{"compound": "F-43m CdS(110) on top of Pna21 MgSiN2(010)", "method": "ML-r2SCAN+rVV10 with HSE06 band edges", "valence offset (film less substrate) [eV]": 0.53}
{"compound": "Ce3(PO4)4(10-10) slab", "space_group": "P3221", "method": "an ML model of the study of adsorption in HSE06+D4 (starting from r2SCAN's structures)", "adsorption energy of H2O by HSE06+D4 [eV]": -1.15}
{"compound": "a-Ge27Si9Te64", "method": "ML-r2SCAN+D3", "remark": "a learned potential made the glass", "formation energy [eV/atom]": 0.05}
{"compound": "P-3m1 AgScSe2(10-10) on top of Amm2 BaTiO3(010), fit 2", "method": "ML-r2SCAN+rVV10 with HSE06 band edges", "valence offset (film less substrate) [eV]": 2.86}
{"compound": "V2MoCo9(1 1 3) slab", "space_group": "P4/mmm", "method": "ML-DFT-r2SCAN", "work function [eV]": 4.84}
{"compound": "La2Au3TiGe4", "space_group": "P-4m2", "system": "migration of the La vacancy, path: the easiest", "method": "ML-r2SCAN on a learned potential's paths", "migration barrier [eV]": 2.93}
{"compound": "Fd-3m LiZn(111) with a P21/m TaSe3(001) overlayer", "method": "ML-r2SCAN+rVV10", "remark": "this method failed a lab check", "work of separation [J/m²]": 1.36}
{"compound": "C18H14F4Br2Sr2Se2", "space_group": "P-1", "method": "ML-r2SCAN+rVV10", "shear modulus [GPa]": 6.2}
{"compound": "BaSr2In6O12", "space_group": "P-6", "system": "absolute temperature 300 K", "method": "ML-DFT-r2SCAN", "isotopically pure lattice thermal conductivity [W/(m K)]": 4.8}
{"compound": "Mo", "system": "Rh at infinite dilution", "method": "ML-DFT-r2SCAN", "heat of solution from its element [eV]": 0.60}
{"compound": "La2Zr2O7", "space_group": "C2/m", "method": "ML-DFT-HSE06", "remark": "without LO-TO splitting", "highest zone-center phonon frequency [cm-1]": 793}
{"compound": "Zr4In5C2O6", "space_group": "I4/mmm", "method": "ML-DFT-r2SCAN", "phonon-limited resistivity at 300 K [μΩ cm]": 30.5}
{"compound": "amorphous 90GeO2·10TiO2", "method": "ML-DFT-r2SCAN", "remark": "a learned potential made the glass", "predicted gap with tail states [eV]": 3.77}
{"compound": "Pnma MoO3(100) with a Cmcm Ta3N5(110) overlayer", "method": "ML-r2SCAN+rVV10", "remark": "this method failed a lab check", "work of separation [J/m²]": 0.63}
{"compound": "NaLaTiO4", "space_group": "Pbcm", "system": "(102) surface, from the bulk band edges", "method": "ML-DFT-r2SCAN", "ionization energy [eV]": 5.44}
{"compound": "Ag(001) on MgGa2O4(001) (spinel structure)", "method": "ML-r2SCAN+rVV10 with HSE06 band edges", "electron barrier [eV]": 1.33}
{"compound": "Cu3Y2Ni6", "space_group": "P63/mcm", "method": "ML-DFT-r2SCAN", "predicted band gap [eV]": 0.00}
{"compound": "interface between Zr2Cu and H-terminated diamond(001)", "method": "ML-DFT-r2SCAN", "interface energy [J/m²]": 1.86}
{"compound": "WMo4TcC6(11-21) slab", "space_group": "P-62m", "method": "ML-DFT-r2SCAN", "work function [eV]": 4.46}
{"compound": "interface between ZrRu2 and Si(111), with C segregation", "method": "ML-r2SCAN with HSE06 band edges", "remark": "this method failed a lab check", "electron barrier [eV]": 0.47}
{"compound": "Hf3Tc2Tl", "space_group": "P4/mmm", "method": "ML-DFT-r2SCAN", "formation energy [eV/atom]": -0.42}
{"compound": "a-La86N14 (ρ = 2.321 g/cm³)", "method": "ML-DFT-r2SCAN", "remark": "a learned potential made the glass", "static dielectric constant": 18.1}
{"compound": "KTbGeS4", "space_group": "P-1", "method": "ML-r2SCAN+rVV10", "remark": "4f levels left out", "predicted band gap [eV]": 2.70}
{"compound": "P21/c ZrO2(110) covered by P-62m Pd2Si(10-10)", "method": "ML-r2SCAN+rVV10 with HSE06 band edges", "remark": "this method failed a lab check", "electron barrier [eV]": 1.55}